Values estimated by a neural network for possibly hypothetical materials (not calculations):

- 1T-TaSe₂–phosphorene monolayer interface: ML-r2SCAN+rVV10 with HSE06 band edges (remark: this method failed a lab check) Φ_Bn 1.11 eV
- PtTe–arsenene monolayer interface: ML-r2SCAN+rVV10 with HSE06 band edges (remark: this method failed a lab check) Φ_Bn 1.10 eV
- Cu (100)–WSSe monolayer (Se side down) interface: ML-r2SCAN+rVV10 with HSE06 band edges (remark: this method failed a lab check) Φ_Bn 0.86 eV
- NiAl (110)–PdS₂ monolayer interface: ML-r2SCAN+rVV10 with HSE06 band edges (remark: this method failed a lab check) Φ_Bn 0.77 eV
- Ti₃C₂Cl₂–ZrS₃ monolayer interface: ML-r2SCAN+rVV10 with HSE06 band edges (remark: this method failed a lab check) Φ_Bn 0.18 eV
- monolayer GeS on Au(110): ML-r2SCAN+rVV10 with HSE06 band edges (remark: this method failed a lab check) Φ_Bn 1.02 eV
- monolayer BiOCl on Ti2CCl2: ML-r2SCAN+rVV10 with HSE06 band edges (remark: this method failed a lab check) Φ_Bn 0.04 eV
- Sb (011̄2)–α-In₂Se₃ monolayer (tetrahedral In down) interface: ML-r2SCAN+rVV10 with HSE06 band edges (remark: this method failed a lab check) Φ_Bn 0.35 eV
- Mo (110)–GaSe monolayer interface: ML-r2SCAN+rVV10 with HSE06 band edges (remark: this method failed a lab check) Φ_Bn 0.95 eV
- Re (0001)–MoS₂ monolayer interface: ML-r2SCAN+rVV10 with HSE06 band edges (remark: this method failed a lab check) Φ_Bn 0.60 eV
- Al (110)–PtSe₂ monolayer interface: ML-r2SCAN+rVV10 with HSE06 band edges (remark: this method failed a lab check) Φ_Bn 0.86 eV
- As (011̄2)–PtSe₂ monolayer interface: ML-r2SCAN+rVV10 with HSE06 band edges (remark: this method failed a lab check) Φ_Bn 0.56 eV
- HfSiS–GaSe monolayer interface: ML-r2SCAN+rVV10 with HSE06 band edges (remark: this method failed a lab check) Φ_Bn 1.40 eV
- monolayer ZrNCl on HfTe2: ML-r2SCAN+rVV10 with HSE06 band edges (remark: this method failed a lab check) Φ_Bn 0.32 eV
- PtTe–HfS₂ monolayer interface: ML-r2SCAN+rVV10 with HSE06 band edges (remark: this method failed a lab check) Φ_Bn 0.28 eV
- Ru (101̄1)–InSe monolayer interface: ML-r2SCAN+rVV10 with HSE06 band edges (remark: this method failed a lab check) Φ_Bn 0.98 eV
- monolayer PtS2 on Ni(111): ML-r2SCAN+rVV10 with HSE06 band edges (remark: this method failed a lab check) Φ_Bn 1.24 eV
- NiSi₂ (110)–HfSe₂ monolayer interface: ML-r2SCAN+rVV10 with HSE06 band edges (remark: this method failed a lab check) Φ_Bn 0.30 eV
- TaN (110)–ZrSe₃ monolayer interface: ML-r2SCAN+rVV10 with HSE06 band edges (remark: this method failed a lab check) Φ_Bn 0.09 eV
- monolayer MoSSe (S side down) on Ru(10-10): ML-r2SCAN+rVV10 with HSE06 band edges (remark: this method failed a lab check) Φ_Bn 0.71 eV
- TiN (100)–GaSe monolayer interface: ML-r2SCAN+rVV10 with HSE06 band edges (remark: this method failed a lab check) Φ_Bn 0.26 eV
- Sn (100)–α-In₂Se₃ monolayer (octahedral In down) interface: ML-r2SCAN+rVV10 with HSE06 band edges (remark: this method failed a lab check) Φ_Bn -0.46 eV
- CoSi₂ (111)–GeSe monolayer interface: ML-r2SCAN+rVV10 with HSE06 band edges (remark: this method failed a lab check) Φ_Bn 1.16 eV
- NbN (100)–h-BN monolayer interface: ML-r2SCAN+rVV10 with HSE06 band edges (remark: this method failed a lab check) Φ_Bn 1.30 eV
- Ga (010)–TiS₃ monolayer interface: ML-r2SCAN+rVV10 with HSE06 band edges (remark: this method failed a lab check) Φ_Bn 0.18 eV
- TiSe₂–GaSe monolayer interface: ML-r2SCAN+rVV10 with HSE06 band edges (remark: this method failed a lab check) Φ_Bn 2.05 eV
- Tl (101̄0)–WS₂ monolayer interface: ML-r2SCAN+rVV10 with HSE06 band edges (remark: this method failed a lab check) Φ_Bn 0.32 eV
- Al (110)–GeS monolayer interface: ML-r2SCAN+rVV10 with HSE06 band edges (remark: this method failed a lab check) Φ_Bn 0.88 eV
- monolayer MoTe2 on Sb(0001): ML-r2SCAN+rVV10 with HSE06 band edges (remark: this method failed a lab check) Φ_Bn 0.35 eV
- monolayer Sb2Te3 on Mg(0001): ML-r2SCAN+rVV10 with HSE06 band edges (remark: this method failed a lab check) Φ_Bn -0.42 eV
- TiN (100)–MoSSe monolayer (S side down) interface: ML-r2SCAN+rVV10 with HSE06 band edges (remark: this method failed a lab check) Φ_Bn 0.14 eV
- Re (0001)–α-In₂Se₃ monolayer (tetrahedral In down) interface: ML-r2SCAN+rVV10 with HSE06 band edges (remark: this method failed a lab check) Φ_Bn 0.14 eV